| formula | space group | system | theory | remark | result |
|---|---|---|---|---|---|
| MgB₉N(0001)/Ba₂ZnN₂(110) heterointerface | - | - | ML-r2SCAN+rVV10 with HSE06 band edges | - | VBM of MgB₉N relative to Ba₂ZnN₂ 0.25 eV |
| amorphous Si69B16Al12Fe3 oxide | - | - | ML-r2SCAN+rVV10 | a learned potential made the glass | gravimetric density 2.24 g cm⁻³ |
| InTcZr₂ | P4/mmm | - | ML-r²SCAN | - | estimated electronic band gap 0.00 eV |
| Ru6LuSn | P4/mmm | (113) surface | ML-r²SCAN | - | work function 4.22 eV |
| SrHf0.5Ti0.5O3/La0.5Y0.5Al0.5Lu0.5O3 on Sr0.5Pb0.5SnO3(001) | - | - | an ML model of a dielectric-dependent hybrid with spin–orbit coupling | this method failed a lab check | CBM of La₀.₅Y₀.₅Al₀.₅Lu₀.₅O₃ relative to SrHf₀.₅Ti₀.₅O₃ 2.34 eV |
| Ir₅Co | Cmmm | - | ML-r²SCAN | - | unscreened plasma frequency 5.05 eV |
| non-crystalline TiO₂–MgO–SiO₂ (58 mol% TiO₂, 36 mol% MgO, 6 mol% SiO₂) | - | - | ML-r²SCAN | a learned potential made the glass | estimated E_g including tail states 3.01 eV |
| Pd₃Ru₂Sb₅ | I4/mmm | - | ML-r2SCAN+rVV10 | - | formation enthalpy -0.28 eV per atom |
| Ga(010)/C-terminated MoC(0001) (tungsten carbide structure) stack | - | - | ML-r2SCAN+rVV10 | this method failed a lab check | W_sep 3.94 J m-2 |
| ZrSbO4 | Pm | - | ML-HSE | - | estimated electronic band gap 3.51 eV |
| MoNi₃ contact on AlSb(110) | - | - | ML-r2SCAN with HSE06 band edges | this method failed a lab check | E_c − E_F at the interface 0.89 eV |
| La15In2Ni8Ir2O40 | I4/mmm | (116) surface | ML-r²SCAN | - | work function 4.83 eV |
| amorphous La58Si38Sr4 oxynitride with 40% N | - | - | an ML model of a learned potential | - | specific mass 5.19 g cm⁻³ |
| Ba₂SrTe₃ | Immm | - | ML-r2SCAN+rVV10 | - | effective mass of holes 0.66 m_e |
| rock salt SrPo | - | - | ML-r²SCAN | - | isotopically pure average lattice thermal conductivity at room temperature (r2SCAN, BTE) 7.4 W m-1 K-1 |
| C₁₀H₄Ba₂O₉ | C2/c | - | ML-r2SCAN+rVV10 | - | bulk modulus 42.0 GPa |
| NbS contact on AlGaAs₂(110) | - | - | ML-r²SCAN | - | areal energy density of the interface 0.26 J m-2 |
| ordered GaSb₀.₇₅P₀.₂₅ | P4̄3m | for T = 300 K | ML-r2SCAN+rVV10 | - | monoisotopic lattice thermal conductivity 24.9 W m-1 K-1 |
| CaSO₄·2H₂O gypsum | - | missing Ca atom (VCa), at the chemical potential limit most favorable to the defect | ML-r2SCAN with HSE06 band edges | further charges may be stable | formation energy ΔE_f with the Fermi level at the center of the bandgap 0.17 eV |
| two-layer TaSe₃ | - | - | ML-r2SCAN+rVV10 | this method failed a lab check | work of separation W_sep 0.381 J m-2 |
| non-crystalline Al₀.₆₈Zr₀.₁₉K₀.₁₃O₀.₉₈N₀.₃₃ | - | - | ML-r2SCAN+rVV10 | a learned potential made the glass | gravimetric density 3.54 g cm⁻³ |
| Rh₃TiSc₂ | Cmmm | - | ML-r2SCAN, quasi-harmonic to first order | - | r²SCAN orientation-averaged coefficient of linear thermal expansion at room temperature 9.8 ppm/K |
| SnMgLi₂Se₄(100) | I4̄ | - | ML-r²SCAN | - | ionisation energy 6.13 eV |
| Au₄LiI₃Br₂ | C222₁ | - | ML-HSEsol | without LO-TO splitting | highest optical phonon frequency at Γ 316 cm^-1 |
| CrIr₅ScN₇ | R3̄m | - | ML-GGA-PBEsol | - | formation enthalpy -0.22 eV per atom |
| PbInO₅As | I4̄c2 | - | ML-HSE | - | ε_inf 3.89 |
| Pd₄Y₂Ge₃(114) | I4̄m2 | - | ML-RPBE | - | RPBE ΔE_ads(*C) 2.94 eV |
| YTa2P | I4/mmm | - | ML-r2SCAN, from the Fermi surface | - | mean plasma frequency 3.86 eV |
| ZnIn2Se4 | Cccm | - | ML-HSE | - | ε_inf 6.50 |
| C₆H₁₂P₆O₂N₈Cl₆(110) | P1̄ | - | ML-r²SCAN | - | adsorption energy E_ads of H at the r2SCAN level 1.11 eV |
| Ru₃Mg₂K₈Br₂₄ | C2/m | for T = 300 K | ML-r2SCAN+rVV10 | - | monoisotopic lattice thermal conductivity 0.38 W m-1 K-1 |
| RhNaP₂O₇(010) | P2₁/c | - | ML-r2SCAN+rVV10 | - | γ_surf 1.17 J m-2 |